Estimates for ideal, clean interfaces

## P63/mmc Ti2GaN(0001) on Cmcm SnSe(010)
surrogate r2SCAN+rVV10 results
remark: this method failed a lab check: work of separation
interfacial work of separation: 2.9 J/m^2

## NbB(111) [Cmcm] on YMg(100) [Pm-3m]
surrogate r2SCAN+rVV10 results
interfacial work of separation: 3.2 J/m^2